All values below are estimates from a machine-learned model of what the named method would give, not calculations or measurements. Some random noise has been added.

The ML-predicted HSE06 pair dissociation energy (energy needed to split the neutral pair into isolated neutral defects) for GaN with the Ti_Ga substitutional defect sitting right next to a single C interstitial is 1.8 eV.
According to ML-predicted HSE06, the complex binding energy (sum of the two neutral formation energies minus that of the neutral pair) for one S atom in an interstitial position and interstitial Ti on neighbouring sites in bulk hexagonal BN equals 4.52 eV.
In ML-predicted HSE06, the neutral-pair binding energy (positive when the pair is more stable than its separate neutral parts) associated with a defect pair in rutile SnO2 with Sb on the O sublattice next to Mn at a site normally held by Sn is 2.7 eV.
The ML-predicted HSE06 prediction for the neutral-pair binding energy (positive when the pair is more stable than its separate neutral parts) of the nearest-neighbour pair of Zn at a site normally held by Mg and one Au atom in an interstitial position in MgO is 1.2 eV.
Applied to BN (P63/mmc) with substitutional Ta on the B site sitting right next to a single Pd interstitial, ML-predicted HSE06 gives the binding energy (neutral pair relative to its separate neutral parts, positive if bound) as about 1.9 eV.
Question: For the Mn interstitial in the first coordination shell of one Fe atom in place of a host Si atom in ZrSiO4 (I41/amd) (remark: all defects neutral), what is the pairwise binding energy in ML-predicted HSE06? Answer: 5.06 eV.
ML-predicted HSE06 neutral-pair binding energy (positive when the pair is more stable than its separate neutral parts) for the Au_i defect and Te at a site normally held by Se side by side in zinc-blende ZnSe: 0.05 eV.
In ML-predicted HSE06, the binding energy associated with the nearest-neighbour configuration of Na at a site normally held by Mo and a single Nb adatom in monolayer MoS2 (remark: all defects neutral) is about 7.4 eV.
Modelling Mg occupying one Si site paired with the Sc-on-Zr substitution at nearest-neighbour distance in ZrSiO4 (remark: all defects neutral) with ML-predicted HSE06, one finds that the defect-pair binding energy is about -0.5 eV.
If you need the pair binding energy (energy of the isolated neutral defects minus that of the neutral pair) for an empty As lattice site with Li on the In sublattice as its nearest neighbour in In0.5Ga0.5As, with In and Ga in alternate (001) planes (the real alloy is mostly random), ML-predicted HSE06 gives 1.5 eV.
For a system consisting of interstitial Co with a single Na interstitial as its nearest neighbour in bixbyite Y2O3 (remark: all defects neutral), the ML-predicted HSE06 pair binding energy is 1.03 eV.
Based on ML-predicted HSE06, the defect binding energy (pair and separate parts all uncharged, positive means bound) for SnO (P4/nmm) with Si on the Sn sublattice sitting right next to F occupying one O site is estimated at about 0.0 eV.
Evaluating the binding energy for the Br-on-C substitution directly beside the Co_C substitutional defect in diamond (remark: all defects neutral) with ML-predicted HSE06 gives 5.3 eV.
If ML-predicted HSE06 is used for a single Ba atom replacing In and N occupying one O site on neighbouring sites in bixbyite In2O3, the resulting pair binding energy (neutral charge states, negative if unbound) is about 0.34 eV.
For a system consisting of InP containing the Ni_In substitutional defect and the P monovacancy as nearest neighbours, the ML-predicted HSE06 neutral-pair binding energy (positive when the pair is more stable than its separate neutral parts) is 0.3 eV.
